Estimated by a model fitted to DFT

## 4H-SiC, W dopant on a Si site paired with an As dopant on a Si site (W_Si–As_Si)
estimated HSE06 results
binding energy (positive if they attract) (As_Si(+1) + W_Si(-1) → As_Si–W_Si(0)): 0.51 eV